Estimated by a model fitted to DFT

ZrO2, interstitial As atoms in charge state -1, tetragonal by surrogate r2SCAN -> migration energy 0.9 eV
GaP, Hf(i) [+2], zinc-blende by ML-estimated r2SCAN -> hopping barrier for long-range diffusion 1.58 eV
NiSi2 [Fm-3m], Be hopping via vacancies, fluorite-type, on Si's site, paired with a vacancy of Si by estimated r2SCAN -> migration enthalpy 1.64 eV
Y3Al5O12 [Ia-3d], vanadium migration by the interstitial mechanism, garnet, charge +2 by surrogate r²SCAN -> migration barrier 1.2 eV
Al2O3, interstitial Co atom in charge state +2, corundum by estimated r2SCAN -> migration enthalpy 3.22 eV
monoclinic HfO2, vacancy-mediated C_Hf (V_Hf partner) [-4] by ML-predicted r2SCAN -> migration barrier 3.76 eV
Rh, Cd on Rh moving with a neighbouring V_Rh, fcc by estimated r2SCAN -> rate-limiting migration barrier 1.92 eV
In2O3, interstitially diffusing Mn [+1], bixbyite by ML-estimated r2SCAN -> diffusion barrier 0.75 eV